Values estimated by a neural network for real and hypothetical materials (not first-principles results)

According to ML-r2SCAN+rVV10, Bi3GaAg3Sc in Cm, no. 8 has an enthalpy of formation of -0.12 eV atom⁻¹.
According to ML-r2SCAN, Ga3Cr4Y2C3 in C2/c, no. 15 has an enthalpy of formation of -0.38 eV atom⁻¹.
According to ML-r2SCAN+U+rVV10, Mn5Ca3Br16 in Cm, no. 8 has an enthalpy of formation of -1.63 eV atom⁻¹.
At the ML-r2SCAN level, LaCaI in R3m, no. 160 shows an enthalpy of formation of -0.90 eV atom⁻¹.
According to ML-r2SCAN, CuLiF2 in R-3m, no. 166 has an enthalpy of formation of -2.21 eV atom⁻¹.
According to ML-vdW-DF-cx, TaAt4Pt in C2/m, no. 12 has an enthalpy of formation of -0.16 eV atom⁻¹.
At the ML-r2SCAN level, In5CuS8 in C2, no. 5 shows an enthalpy of formation of -0.71 eV atom⁻¹.
According to ML-r2SCAN, Zr2HfC3 in Immm, no. 71 has an enthalpy of formation of -1.03 eV atom⁻¹.